{"compound": "KNa2LiFe2Co2Si8O24", "space_group": "Cc", "method": "ML-r2SCAN+U", "spacing between the uppermost valence band and the next one of like spin [eV]": 0.004}
{"compound": "Ni5O8", "space_group": "Imm2", "method": "ML-r2SCAN+U", "spacing between the uppermost valence band and the next one of like spin [eV]": 0.148}
{"compound": "trirutile copper(II) tantalate", "method": "ML-r2SCAN+U", "spacing between the uppermost valence band and the next one of like spin [eV]": 0.002}
{"compound": "MnH4", "space_group": "Cmce", "method": "ML-r2SCAN+U+rVV10", "spacing between the uppermost valence band and the next one of like spin [eV]": 0.029}
{"compound": "Rb2LiNpCl6", "space_group": "Fm-3m", "method": "ML-r2SCAN+rVV10", "spacing between the uppermost valence band and the next one of like spin [eV]": 0.080}
{"compound": "K3Cr(CO)6", "space_group": "P21/c", "method": "ML-r2SCAN meta-GGA", "spacing between the uppermost valence band and the next one of like spin [eV]": 0.000}
{"compound": "NiGeF4", "space_group": "Pmn21", "method": "ML-r2SCAN+U", "spacing between the uppermost valence band and the next one of like spin [eV]": 0.016}
{"compound": "Mn3Be2Hg3Se8", "space_group": "P2", "method": "ML-r2SCAN+rVV10", "spacing between the uppermost valence band and the next one of like spin [eV]": 0.015}
{"compound": "Ag2ReF6", "space_group": "R-3", "method": "ML-r2SCAN+rVV10", "spacing between the uppermost valence band and the next one of like spin [eV]": 0.011}
{"compound": "Sr4Pb2WMoO12", "space_group": "P4/mbm", "method": "ML-r2SCAN meta-GGA", "spacing between the uppermost valence band and the next one of like spin [eV]": 0.080}
{"compound": "C13H13BrCuS2O2", "space_group": "P-1", "method": "ML-r2SCAN+rVV10", "spacing between the uppermost valence band and the next one of like spin [eV]": 0.128}
{"compound": "GdNi(SO4)(OH)3", "space_group": "Pnma", "method": "ML-r2SCAN+U", "spacing between the uppermost valence band and the next one of like spin [eV]": 0.000}
{"compound": "MnVGe2O7", "space_group": "C2", "method": "ML-r2SCAN+U", "spacing between the uppermost valence band and the next one of like spin [eV]": 0.216}
{"compound": "NaUI4Br2", "space_group": "C2", "method": "ML-r2SCAN+U", "spacing between the uppermost valence band and the next one of like spin [eV]": 0.029}
{"compound": "Ca3Co2O7", "space_group": "Cc", "method": "ML-r2SCAN+U", "spacing between the uppermost valence band and the next one of like spin [eV]": 0.007}
{"compound": "AgVTeO6", "space_group": "Cc", "method": "ML-r2SCAN meta-GGA", "spacing between the uppermost valence band and the next one of like spin [eV]": 0.037}